These calculated values have been blurred a little, so none is exact

Formula & Case & Method & Binding energy of the neutral pair [eV] \\
\hline
monoclinic HfO2 & Sn on Hf's site next to Sn on Hf's site & approximate HSE06 & 0.07 \\